# Estimates from a network trained on simulations for real and hypothetical materials

| crystal | space group | functional | RI |
|---|---|---|---|
| Mg(H2PO2)2 | C2/c, no. 15 | ML-r²SCAN and r²SCAN+rVV10 | 1.58 |
| LiYF6 | R-3, no. 148 | ML-r2SCAN | 1.54 |
| HfWO5 | C2/c, no. 15 | ML-r2SCAN | 2.0 |
| NaH3Te2O6 | P21/c, no. 14 | ML-HSE06 | 1.8 |
| ScIn2LaO6 | R3, no. 146 | ML-r²SCAN+U and HSE06 | 2.0 |
| lutetium mononitride | Fm-3m, no. 225 | ML-HSE06 | 2.9 |
| In3O4 | Pbcm | ML-HSE06 | 2.2 |
| Na8Li8Hf7SnO24 | C2221, no. 20 | ML-HSE06 | 1.8 |
| indium(III) fluoride | Fd-3m, no. 227 | ML-r2SCAN | 1.42 |
| Sr2CaTe3 | P-3, no. 147 | ML-HSE06 | 2.3 |
| AgGaOS | P21/c, no. 14 | ML-HSE06 | 2.2 |
| RbIn7F28 | C2/c, no. 15 | ML-r²SCAN+U and HSE06 | 1.47 |